Estimates, from a fitted model

Columns: ML-estimated band gap [eV]; ML-estimated thermal conductivity [W/m·K]; ML-estimated energy of formation [eV/atom]; ML-estimated volume per atom [Å³]; ML-estimated shear modulus [GPa]
CoO2Se2N2 (C2/m, no. 12), 2.47, 2.8, -0.21, 17.11, 13.2
In3KTe5, 1.44, 0.65, -0.57, 36.1, 9.6
EuNaTe2, 1.10, 1.6, -1.5, 32.7, 13.5
B1.93Cu0.07O3, 3.64, 10, -2.6, 9.89, 40.8
SnAgCsSe3, 1.65, 0.31, -0.69, 32.3, 9.2
Sm4PdSe4O4, 0.90, 2.4, -2.6, 19.12, 37.4
R-3m CsBi0.8Sb0.2Se2, 0.83, 0.39, -0.78, 34.8, 14.1
ZnAg2SnTe4, 0.78, 1.2, -0.25, 31.1, 15.7